Estimated by a model fitted to DFT

At the ML-estimated r2SCAN+rVV10 level, PrHg(111) covered by LaRh<sub>2</sub>(111) shows a work of separation of 3.2 J/m². According to ML-estimated r2SCAN+rVV10, β-Co(110) covered by monoclinic MoO<sub>2</sub>(100) has a work of separation of 2.1 J/m². At the ML-estimated r2SCAN+rVV10 level, NiSb<sub>2</sub>(010) covered by Co<sub>2</sub>FeAl(100) shows a work of separation of 2.8 J/m². According to ML-estimated r2SCAN+rVV10, TbNiSb(110) covered by CaAg(010) (remark: this method failed a lab check: work of separation) has a work of separation of 1.5 J/m². According to ML-estimated r2SCAN+rVV10, Mo<sub>2</sub>C(010) covered by Na(110) has a work of separation of 1.8 J/m². According to ML-estimated r2SCAN+rVV10, ZnSnSb<sub>2</sub>(110) covered by YMg(110) (remark: this method failed a lab check: work of separation) has a work of separation of 1.9 J/m². At the ML-estimated r2SCAN+rVV10 level, CuTe(001) covered by Zr<sub>3</sub>O(11-23) shows a work of separation of 1.9 J/m². According to ML-estimated r2SCAN+rVV10, Fm-3m ScS(100) on P6/mmm YSi2(10-10) has a work of separation of 1.1 J/m². According to ML-estimated r2SCAN+rVV10, Na(100) covered by Tc(10-11) has a work of separation of 1.4 J/m². At the ML-estimated r2SCAN+rVV10 level, SrO(100) covered by CoSn<sub>2</sub>(101) (remark: this method failed a lab check: work of separation) shows a work of separation of 0.6 J/m². According to ML-estimated r2SCAN+rVV10, Rh(001) in contact with RhSi(001) (remark: this method has passed no lab check, and failed one on pairs that react) has a work of separation of 4.1 J/m². At the ML-estimated r2SCAN+rVV10 level, Ca(001) in contact with Mg-terminated KMgF<sub>3</sub>(001) (remark: this method failed a lab check: a work of adhesion's change between two substrates) shows a work of separation of 0.4 J/m². At the ML-estimated r2SCAN+rVV10 level, Ce(001) in contact with CaWO<sub>4</sub>(112) (remark: this method failed a lab check: a work of adhesion's change between two substrates) shows a work of separation of 1.5 J/m². At the ML-estimated r2SCAN+rVV10 level, Nb<sub>5</sub>Si<sub>3</sub>(100) covered by Mo<sub>3</sub>Ge(100) shows a work of separation of 4.5 J/m². At the ML-estimated r2SCAN+rVV10 level, Fm-3m Cu(110) on I4/mmm Li2CN2(100) (remark: this method failed a lab check: work of separation) shows a work of separation of 0.9 J/m². According to ML-estimated r2SCAN+rVV10, ErNiSb(110) covered by La<sub>2</sub>Zr<sub>2</sub>O<sub>7</sub>(110) has a work of separation of 1 J/m².